| compound | symmetry | functional | mean linear thermal expansion coefficient at 300 K from r2SCAN [10⁻⁶/K] |
|---|---|---|---|
| Hf3Fe3Pt | No. 123 | ML-r²SCAN, quasi-harmonic to first order | 9 |